Estimates, from a fitted model

For each compound: ML-estimated band gap [eV]; ML-estimated atomic volume [Å³]
Eu0.8Sr3.2Nd4GeSe12, 1.9 27.1
Zn0.1Cd1.9Os2O7 [No. 227], 0.07 12.00
W4Se3O11, 1.9 15.97
GeB0.15C0.85, 2.1 12.69
P(CuTe)3, 1.0 23.1
CsMg0.2W1.8O6, 3.4 15.61
Ta2Ge2O7, 2.8 12.99
ErCdAgSe3, 1.8 25.0
Na2CdGe0.1Sn0.9S4, 2.6 25.7
ZnLi1.85Ag0.15GeS4 [No. 121], 3.0 19.87
Fe2Te4S11, 1.4 23.6
BH5N0.97C0.03Cl, 7.1 10.17
LaTaO2S [No. 74], 1.4 16.26
CsBiTe2, 0.54 40.3
Na5ZnSeO2, 2.5 18.27
Ca5Ge2P6, 1.2 22.9
CaS0.02O0.98, 6.6 14.05
Lu3P5O12, 5.0 14.18
Ce1.8Eu0.2CdS4, 2.2 24.7
AsPSb, 0.52 23.5
AgTl1.88Rb0.12I3, 2.5 35.4
Rb2CdGeTe4, 1.4 35.2
Al0.79Ga0.21N, 5.3 10.64
KZn2CrBr2O3, 3.5 21.1